# Values estimated by a neural network for known or invented materials (not first-principles results)

Crystal & Space group & Functional & Phonon free energy F$_{ph}$(50 K) [meV/atom] \\
\hline
NiGe$_2$O$_5$ & P-1 & ML-r2SCAN & 77.7 \\
RbMgH3 & P63/mmc & ML-r2SCAN & 107.5 \\
Zn3BPS7 & Pnma & ML-r²SCAN+rVV10 & 50.9 \\
CaScGaS$_4$ & Imma & ML-r2SCAN & 39.8 \\
CrInF$_6$ & R-3 & ML-r²SCAN+U & 56.2 \\
CsMgH$_3$ & P6$_3$/mmc & ML-r2SCAN & 103.5 \\
Fr3La2I9 & P63/mmc & ML-r²SCAN+rVV10 & 9.0 \\
TbTaO4 & C2/c & ML-r2SCAN & 66.9 \\
Ag(C$_4$H$_4$Sb$_2$)(SbO$_2$) & C2/c & ML-r²SCAN+rVV10 & 147.2 \\
CoSnSbO$_6$ & P4$_2$nm & ML-r²SCAN+U & 72.6 \\
TaGdO$_4$ & I4$_1$/amd & ML-r2SCAN & 64.7 \\
YNi$_4$Ag & F-43m & ML-r2SCAN & 30.9 \\
MgAuInSe$_3$ & Cm & ML-r²SCAN+rVV10 & 24.5 \\
Ta5Be2As & I4/mcm & ML-r2SCAN & 44.9 \\
LaNiSbO & P4/nmm & ML-r2SCAN & 32.7 \\
CaMg$_5$Bi$_4$ & P-3m1 & ML-r²SCAN+rVV10 & 24.4 \\